Calculated results with some random noise added

According to approximate HSE06, the C–Mg complex (C_Si–Mg_Si) in beta-N4Si3 has an Eb (neutral pair from neutral constituents, positive if bound) of 2.84 eV.

According to approximate r2SCAN, Ge diffusing interstitially in wurtzite AlN (net charge 0) has an E_mig within the (0 0 1) plane of 0.8 eV.

At the approximate HSE06 level, the Zr–O complex (Zr_Hf–O_i) in monoclinic HfO2 in P21/c, No. 14 shows an Eb (Zr_Hf^× + O_i^•• -> (Zr_Hf–O_i)^••, positive if bound) of 0.57 eV.

At the approximate HSE06 level, the C–Sn complex (C_N–Sn_Ga) in wurtzite GaN in P63mc, No. 186 (remark: the host may rearrange around C_N(+3)) shows an Eb (Fermi level at the valence band maximum, positive if bound) of -0.22 eV.

At the approximate r2SCAN level, B-vacancy-assisted migration of B-site Sn in zinc blende AsB (doubly negative) (remark: The r2SCAN search in 216 sites also met a path whose top is at only about 3.6 eV) shows an energy barrier for three-dimensional migration of 3.9 eV.

According to approximate HSE06, the Ga–W complex (Ga_In–W_In) in bixbyite In2O3 in Ia-3, No. 206 has an Eb (neutral pair from neutral constituents, positive if bound) of 0.45 eV.

At the approximate HSE06 level, the Nb–vacancy complex (Nb_W–Va_W) in 2H-Se2W shows an Eb (Nb_W′ + Va_W′ -> (Nb_W–Va_W)′′, positive if bound) of -0.17 eV.

At the approximate r2SCAN level, C migration by the interstitial mechanism in SnO2 in P42/mnm (rutile, charge +4) shows an energy barrier for migration along [0 0 1] of 0.84 eV.

According to approximate HSE06, F on O's site next to La on Zr's site in monoclinic ZrO2 in P21/c has an Eb (F_O^• + La_Zr^× -> (F_O–La_Zr)^•, positive if bound) of -0.02 eV.

According to approximate HSE06, the N–Si complex (N_C–Si_C) in 4H-CSi in P63mc, No. 186 has an Eb (N_C^• + Si_C^× + 2 e⁻ -> (N_C–Si_C)′, positive if bound) of 0.31 eV.

At the approximate HSE06 level, the H–H complex (H_i–H_i) in wurtzite BeO in P63mc, No. 186 shows an Eb (neutral pair from neutral constituents, positive if bound) of 3.73 eV.

At the approximate HSE06 level, the P–S complex (P_C–S_C) in diamond (C) shows an Eb (P_C^• + S_C^• -> (P_C–S_C)^••, positive if bound) of -1.77 eV.

At the approximate HSE06 level, F on O's site next to a vacancy of O in cubic Y2O3 in Ia-3 shows an Eb (F_O^• + Va_O^•• -> (F_O–Va_O)^•••, positive if bound) of -0.73 eV.

According to approximate HSE06, the Hf–vacancy complex (Hf_Al–Va_Al) in θ-Al2O3 in C2/m, No. 12 has an Eb (Hf_Al^• + Va_Al^× -> (Hf_Al–Va_Al)^•, positive if bound) of 0.53 eV.

According to approximate HSE06, Ga on Hf's site in HfZrO4 in Pc (an ordered alloy) (remark: some electrons of Ga_Hf(-3) may be the host's own; the host may rearrange around Ga_Hf(-3)) has a (-/3-) defect level above the top of the valence band of 5.25 eV.

At the approximate HSE06 level, S diffusing interstitially in rhombohedral AlLaO3 (doubly negative) shows an energy barrier for three-dimensional migration of 1.72 eV.

According to approximate HSE06, the S–O complex (S_Ge–O_i) in diamond-cubic Ge (remark: at or just beyond a band edge in HSE06) has a (0/-) defect level above the top of the valence band of 0.71 eV.

According to approximate HSE06, the C–F complex (C_Si–F_O) in low quartz (O2Si) (remark: the host may rearrange around F_O(0)) has an Eb (C_Si^× + F_O^× -> (C_Si–F_O)^×, positive if bound) of 2.55 eV.

According to approximate HSE06, a vacancy of Si next to interstitial H in diamond cubic Si in Fd-3m has a (0/-) defect level above the top of the valence band of 0.95 eV.

According to approximate HSE06, the N–F complex (N_O–F_i) in indium gallium zinc oxide InGaZnO4 in P2/m, No. 10 (ordered mixed crystal) (remark: N_O–F_i(+2) can rearrange into a lower defect; N_O–F_i can rearrange into a lower defect; the host may rearrange around N_O(+3); N_O(+3) may not be converged; F_i can rearrange into a lower defect) has an Eb (N_O^••• + F_i′ -> (N_O–F_i)^••, positive if bound) of 1.07 eV.

At the approximate HSE06 level, the C–N complex (C_O–N_O) in β-Ga2O3 in C2/m, No. 12 shows a (+/-) defect level above the top of the valence band of 2.54 eV.

At the approximate HSE06 level, the Be–vacancy complex (Be_Ga–Va_As) in zinc blende AsGa in F-43m, No. 216 (remark: v_As can rearrange into a lower defect) shows an Eb (Be_Ga′ + Va_As^• -> (Be_Ga–Va_As)^×, positive if bound) of 0.28 eV.

At the approximate HSE06 level, O on S's site next to interstitial H in 2H-WS2 in P63/mmc (remark: at or just beyond a band edge in HSE06) shows a (0/-) defect level above the top of the valence band of 1.13 eV.

According to approximate HSE06, the Sr–Zr complex (Sr_La–Zr_La) in hexagonal La2O3 (remark: the host may rearrange around Sr_La–Zr_La(-1)) has a (-/2-) defect level above the top of the valence band of 5.27 eV.